Values estimated by a neural network

According to ML-DFT-HSE06, the (202̄1) face of potassium actinium telluride KAcTe₂ in #194 (from the bulk band edges) has an ionization energy of 4.97 eV.
According to ML-r2SCAN+rVV10, the (100) face of strontium hafnium sulfide Sr₄Hf₃S₁₀ in #139 (from the bulk band edges) has an ionization energy of 5.01 eV.
According to ML-r2SCAN+rVV10, the (022̄1) face of potassium sodium gadolinium bromide KNa₂GdBr₆ in #146 (from the bulk band edges) has an ionization energy of 7.19 eV.
According to ML-DFT-HSE06, the (001) face of silver scandium indium selenide Ag₂ScInSe₄ in #82 (from the bulk band edges) has an ionization energy of 6.93 eV.
At the ML-r2SCAN+U level, the (210) surface of YFeF6 in Fm-3m (from the bulk band edges) shows an ionization energy of 9.83 eV.
At the ML-DFT-r2SCAN level, the (100) surface of Sr2SiO4 in P42/ncm (from the bulk band edges) shows an ionization energy of 5.65 eV.
At the ML-DFT-r2SCAN level, the (110) surface of BaMgSnAs2 in Cmc21 (from the bulk band edges) shows an ionization energy of 3.71 eV.
At the ML-DFT-HSE06 level, a potassium hydrosulfide(001) slab in #14 (from the bulk band edges) shows an ionization energy of 5.30 eV.
At the ML-r2SCAN+rVV10 level, a C₁₀H₈CdClN₃Se₂(100) slab in #2 (from the bulk band edges) shows an ionization energy of 5.87 eV.
At the ML-DFT-HSE06 level, the (311) surface of LaNSe in Cmce (from the bulk band edges) shows an ionization energy of 4.37 eV.
At the ML-DFT-r2SCAN level, the (001) surface of Sr2Mn3O8 in C2/m (from the bulk band edges) shows an ionization energy of 3.19 eV.
At the ML-DFT-r2SCAN level, the (10-11) surface of GaCuO2 in P63/mmc (from the bulk band edges) shows an ionization energy of 4.46 eV.
At the ML-r2SCAN+rVV10 level, the (111̄) face of potassium neodymium telluride KNdTe₂ in #15 (from the bulk band edges) (remark: 4f levels left out) shows an ionization energy of 4.65 eV.
According to ML-DFT-r2SCAN, the (011) surface of Ba2Ca(HPO4)2(H2PO4)2 in P21/c (from the bulk band edges) has an ionization energy of 6.85 eV.
At the ML-DFT-r2SCAN level, the (001) face of yttrium zinc fluoride Y₂ZnF₈ in #5 (from the bulk band edges) shows an ionization energy of 9.05 eV.
At the ML-DFT-r2SCAN level, the (100) face of lanthanum bismuth oxide LaBiO₃ in #62 (from the bulk band edges) shows an ionization energy of 5.12 eV.